Estimated by a model fitted to DFT

{"compound": "YH2(110) [Fm-3m]/MgAg(110) [Pm-3m] stack", "method": "ML-predicted r2SCAN+rVV10", "work per unit area to separate the interface into two free surfaces [J/m²]": 1.4}
{"compound": "Ni2In3(0001) [P-3m1]/Ir(100) [Fm-3m] stack", "method": "ML-predicted r2SCAN+rVV10", "work per unit area to separate the interface into two free surfaces [J/m²]": 3.5}
{"compound": "Co2FeAl(110) [Fm-3m]/InGaO3(11-20) [P6_3/mmc] stack", "method": "ML-predicted r2SCAN+rVV10", "remark": "this method failed a lab check: work of separation", "work per unit area to separate the interface into two free surfaces [J/m²]": 1.9}
{"compound": "Immm Nb3B4(101) on R-3m PtTe(0001)", "method": "ML-predicted r2SCAN+rVV10", "work per unit area to separate the interface into two free surfaces [J/m²]": 1.8}
{"compound": "Si2N2O(100) [Cmc2_1]/Ba2PbO4(110) [I4/mmm] stack", "method": "ML-predicted r2SCAN+rVV10", "work per unit area to separate the interface into two free surfaces [J/m²]": 3.3}
{"compound": "Cmcm ZrSi2(021) on R-3m NaInS2(10-14)", "method": "ML-predicted r2SCAN+rVV10", "remark": "this method failed a lab check: work of separation", "work per unit area to separate the interface into two free surfaces [J/m²]": 0.7}
{"compound": "RuIn3(001) [P4_2/mnm]/MgTe2(100) [Pa-3] stack", "method": "ML-predicted r2SCAN+rVV10", "work per unit area to separate the interface into two free surfaces [J/m²]": 1.6}
{"compound": "Nb3B2(110) [P4/mbm]/BiF3(010) [Pnma] stack", "method": "ML-predicted r2SCAN+rVV10", "remark": "this method failed a lab check: work of separation", "work per unit area to separate the interface into two free surfaces [J/m²]": 2}
{"compound": "Fm-3m DyH2(110) on Pm-3m SrTl(100)", "method": "ML-predicted r2SCAN+rVV10", "work per unit area to separate the interface into two free surfaces [J/m²]": 1.1}
{"compound": "NbSe2(0001) [P6_3/mmc]/Ti5Si3(0001) [P6_3/mcm] stack", "method": "ML-predicted r2SCAN+rVV10", "work per unit area to separate the interface into two free surfaces [J/m²]": 2.1}
{"compound": "HfO2(111) [Fm-3m]/Li3P(0001) [P6_3/mmc] stack", "method": "ML-predicted r2SCAN+rVV10", "work per unit area to separate the interface into two free surfaces [J/m²]": 0.8}
{"compound": "ZrIr3(111) [Pm-3m]/ScAl3(111) [Pm-3m] stack", "method": "ML-predicted r2SCAN+rVV10", "work per unit area to separate the interface into two free surfaces [J/m²]": 4.9}
{"compound": "Zr2Si(101) [I4/mcm]/ZnO(10-10) [P6_3mc] stack", "method": "ML-predicted r2SCAN+rVV10", "remark": "this method failed a lab check: work of separation", "work per unit area to separate the interface into two free surfaces [J/m²]": 2.5}
{"compound": "ZrNi3(10-10) [P6_3/mmc]/V2AlC(0001) [P6_3/mmc] stack", "method": "ML-predicted r2SCAN+rVV10", "work per unit area to separate the interface into two free surfaces [J/m²]": 5.3}
{"compound": "Pnma PtGe(001) on P63/mmc Hf(0001)", "method": "ML-predicted r2SCAN+rVV10", "work per unit area to separate the interface into two free surfaces [J/m²]": 3.8}
{"compound": "CrB(111) [Cmcm]/PbClF(001) [P4/nmm] stack", "method": "ML-predicted r2SCAN+rVV10", "remark": "this method failed a lab check: work of separation", "work per unit area to separate the interface into two free surfaces [J/m²]": 0.5}